CuInSe2(110) (I-42d) with an As2Se3(010) (P21/c) overlayer by ML-r2SCAN+rVV10 with HSE06 band edges → valence offset (film less substrate) -0.60 eV
cubic ordered Ta0.5Nb0.5Zn2 [F-43m, no. 216], (100) surface by ML-r²SCAN → work function 4.27 eV
tetragonal CuAlON [P4/nmm, no. 129] by ML-r²SCAN → shear modulus 56 GPa
amorphous Si-Ba-O (cation ratio Si:Ba = 96:4) by ML-r²SCAN (remark: a learned potential made the glass) → static dielectric constant 4.31